Calculated results with some random noise added

| Compound | Symmetry | Case | Method | Remark | Result |
|---|---|---|---|---|---|
| monoclinic ZrO2 | - | La_Zr–Si_Zr pair | approximate HSE06 | - | pairing energy (> 0 is attractive) for neutral defects 1.2 eV |
| m-HfO2 | - | S_O–Zr_Hf pair | approximate HSE06 | S_O–Zr_Hf(+6) has rearranged away from the named sites; S_O–Zr_Hf(+6) may not be converged; S_O(+8) may not be converged | pairing energy (> 0 is attractive) for Fermi level at the host's own trapped hole's level -0.74 eV |
| ordered Hf0.5Zr0.5O2 | Pc, #7 | Al_Zr–La_Hf pair, ordered arrangement of the alloy atoms | approximate HSE06 | the host may rearrange around Al_Zr–La_Hf(+1); the host may rearrange around La_Hf(+1) | pairing energy (> 0 is attractive) for (Al_Zr-La_Hf)^• from Al_Zr^× + La_Hf^• 1.4 eV |
| Si | - | B_Si–Bi_Si pair | approximate HSE06 | - | pairing energy (> 0 is attractive) for Fermi energy at the conduction band edge 0.7 eV |
| gallium nitride (GaN) | - | Ge_Ga–O_N pair | approximate HSE06 | - | pairing energy (> 0 is attractive) for (Ge_Ga-O_N)^•• from Ge_Ga^• + O_N^• -0.96 eV |
| 4H-SiC | P63mc | B on Si's site next to O on C's site | approximate HSE06 | - | pairing energy (> 0 is attractive) for (B_Si-O_C)^• from B_Si′ + O_C^•• 2.64 eV |
| bixbyite In2O3 | - | Ga_In–Zn_In pair | approximate HSE06 | - | pairing energy (> 0 is attractive) for neutral defects 0.27 eV |
| zinc-blende BN | - | C_B–H_i pair | approximate HSE06 | - | pairing energy (> 0 is attractive) for Fermi energy at the valence band edge -0.69 eV |